ML estimates for materials that may not exist

CrCdSnO4 [P1] by ML-r2SCAN+rVV10 → average electron effective mass 0.39 m0
Sc2RuSi2 [C2/m] by ML-r2SCAN meta-GGA → heat of formation -0.92 eV per atom